Machine-learning estimates, not calculations

rhombohedral La4Ti3O12(10-14) deposited on tetragonal SrWO4(001) by ML-r2SCAN+rVV10 -> W_sep 0.99 J/m2
1T-PtTe2(0001) deposited on tetragonal CuInSe2(110) by ML-r2SCAN+rVV10 (remark: this method failed a lab check: work of separation) -> W_sep 0.31 J/m2
orthorhombic IrSi(011) deposited on orthorhombic NiSi(001) by ML-r2SCAN+rVV10 -> W_sep 3.21 J/m2
P63/mmc Ti(10-10) on Pm-3m FeRh(100) by ML-r2SCAN+rVV10 -> W_sep 4.55 J/m2